ML-r2SCAN+rVV10 gives a (100) slab of Cd₃S₂Se (Cmc2₁) an ionization potential (IP) of 6.29 eV.
ML-r2SCAN gives a (010) slab of GeHf₂O₁₂Ti₃ (Pc) an ionization potential (IP) of 7.70 eV.
ML-r2SCAN gives a (113) slab of La₃SbSe₄Sr (P4/mmm) an ionization potential (IP) of 3.95 eV.
ML-r2SCAN gives the (111) surface of ScInN2 (Pm) an ionization potential (IP) of 4.65 eV.
ML-r2SCAN+D4 gives a (111) slab of AlAs₃₆B₇Si₂₂ (Fdd2) an ionization potential (IP) of 5.07 eV.
ML-r2SCAN+rVV10 gives the (10-14) surface of CsYTe2 (R-3m) an ionization potential (IP) of 4.43 eV.
ML-r2SCAN+rVV10 predicts that a (01-1) slab of BeK₂O₂ (P-1) has an ionization potential (IP) of 2.87 eV.
ML-r2SCAN gives the (71-1) surface of Th2TiO6 (C2/c) an ionization potential (IP) of 6.54 eV.
ML-r2SCAN+rVV10 predicts that a (10-10) slab of ordered As₂Se₁.₅S₁.₅ (P31m) has an ionization potential (IP) of 5.54 eV.
ML-r2SCAN gives a (100) slab of AsNdO₄ (Cmmm) (remark: 4f levels left out) an ionization potential (IP) of 6.89 eV.
ML-r2SCAN gives a (1-10) slab of Ba₃Br₂Fe₇Li₃O₁₄ (P1) an ionization potential (IP) of 4.45 eV.
ML-r2SCAN+rVV10 predicts that a (0001) slab of AgB₂O₆ (P-31m) has an ionization potential (IP) of 7.51 eV.
ML-r2SCAN gives a (110) slab of O₄Rb₂TiW (Pmn2₁) an ionization potential (IP) of 1.80 eV.
ML-r2SCAN+rVV10 gives a (11-2) slab of GeP₇ (P2₁/c) an ionization potential (IP) of 5.32 eV.
ML-r2SCAN predicts that the (101) surface of Ca3LaTiTaO9 (P21/c) has an ionization potential (IP) of 5.37 eV.
ML-r2SCAN+rVV10 predicts that a (10-12) slab of Ca₂CdMg₂O₁₁Ta₄ (P-3m1) has an ionization potential (IP) of 3.11 eV.